Machine-learning estimates, not calculations

* Pm-3m LaPd3(100) on I4/mmm Pt2Si(101): ML-r2SCAN+rVV10 ideal work of separation (W_sep) 3.08 J/m2
* Li3Sb(100)/tetragonal ZrO2(100) interface: ML-r2SCAN+rVV10 ideal work of separation (W_sep) 1.37 J/m2
* FePt(001)/Cu3VSe4(100) interface: ML-r2SCAN+rVV10 (remark: this method failed a lab check: work of separation) ideal work of separation (W_sep) 2.09 J/m2
* P43212 Cu2S(102) on R-3m YOF(01-12): ML-r2SCAN+rVV10 ideal work of separation (W_sep) 0.72 J/m2
* Ir(110)/Ni2Si(100) interface: ML-r2SCAN+rVV10 ideal work of separation (W_sep) 5.35 J/m2
* SrPd2(100)/KMgF3(100) interface: ML-r2SCAN+rVV10 (remark: this method failed a lab check: work of separation) ideal work of separation (W_sep) 0.89 J/m2
* Zr5Te4(100)/TiSi2(010) (Cmcm) interface: ML-r2SCAN+rVV10 ideal work of separation (W_sep) 1.12 J/m2
* KErTe2(10-11)/BaI2(101) interface: ML-r2SCAN+rVV10 ideal work of separation (W_sep) 0.48 J/m2
* AlB2(0001)/AuZn(111) interface: ML-r2SCAN+rVV10 ideal work of separation (W_sep) 2.3 J/m2
* FePd(101)/As2Te3(001) interface: ML-r2SCAN+rVV10 (remark: this method failed a lab check: work of separation) ideal work of separation (W_sep) 1.66 J/m2
* RbNdS2(10-14)/BaMgF4(010) interface: ML-r2SCAN+rVV10 ideal work of separation (W_sep) 0.66 J/m2
* Li(110)/Ti3AlC2(0001) interface: ML-r2SCAN+rVV10 ideal work of separation (W_sep) 1.93 J/m2
* fcc Co(111)/LiGa(111) interface: ML-r2SCAN+rVV10 ideal work of separation (W_sep) 2.5 J/m2
* Au(001)/MgWO4(−111) (wolframite structure) stack: ML-r2SCAN+rVV10 (remark: this method failed a lab check: a work of adhesion's change between two substrates) separation work 0.56 J/m2
* Cr5B3(001)/Cu2ZnGeSe4(001) interface: ML-r2SCAN+rVV10 (remark: this method failed a lab check: work of separation) ideal work of separation (W_sep) 3.39 J/m2
* TmTl(111)/LuMg(100) interface: ML-r2SCAN+rVV10 ideal work of separation (W_sep) 2.24 J/m2
* BeS(111)B/Li2S(111) interface: ML-r2SCAN+rVV10 ideal work of separation (W_sep) 0.86 J/m2
* Na2Se(111)/RbHoSe2(10-11) interface: ML-r2SCAN+rVV10 ideal work of separation (W_sep) 0.33 J/m2
* Im-3m V(110) on Pnma GeSe(100): ML-r2SCAN+rVV10 (remark: this method failed a lab check: work of separation) ideal work of separation (W_sep) 2.85 J/m2
* Ir2Si(001)/Rb2PtC2(10-10) interface: ML-r2SCAN+rVV10 (remark: this method failed a lab check: work of separation) ideal work of separation (W_sep) 0.68 J/m2
* fcc Co(111)/OsAl2(001) interface: ML-r2SCAN+rVV10 (remark: this method failed a lab check: work of separation) ideal work of separation (W_sep) 3.49 J/m2
* Na(110)/N-terminated Ta2N(11−21) (ε-Fe2N structure) stack: ML-r2SCAN+rVV10 (remark: this method has passed no lab check, and failed one on pairs that react) separation work 0.96 J/m2
* YB2(11-20)/Pt(110) interface: ML-r2SCAN+rVV10 ideal work of separation (W_sep) 5.35 J/m2
* Zn(0001) on WO3(001) (monoclinic tungsten trioxide structure): ML-r2SCAN+rVV10 (remark: this method failed a lab check: a work of adhesion's change between two substrates) separation work 0.59 J/m2
* Er(0001)/NiB(111) interface: ML-r2SCAN+rVV10 ideal work of separation (W_sep) 3.8 J/m2
* P4/mmm SrNb4O6(001) on F-43m ZnTe(110): ML-r2SCAN+rVV10 (remark: this method failed a lab check: work of separation) ideal work of separation (W_sep) 0.7 J/m2
* P63/mmc K3As(0001) on Pa-3 MgTe2(100): ML-r2SCAN+rVV10 ideal work of separation (W_sep) 0.65 J/m2
* P63/mmc V2GaC(10-10) on Pnnm CuSe2(010): ML-r2SCAN+rVV10 ideal work of separation (W_sep) 1.38 J/m2
* P42/mnm TiO2(100) on Pm-3m TlCl(110): ML-r2SCAN+rVV10 ideal work of separation (W_sep) 0.37 J/m2
* InS(010)/cubic CdSe(110) interface: ML-r2SCAN+rVV10 ideal work of separation (W_sep) 0.65 J/m2
* P4/mmm TiAlN2(001) [rock salt (100)] on Cmce CoGe2(110): ML-r2SCAN+rVV10 ideal work of separation (W_sep) 2.93 J/m2
* Pm-3m HfRu(111) on Pnma Ni2Ge(101): ML-r2SCAN+rVV10 ideal work of separation (W_sep) 4.04 J/m2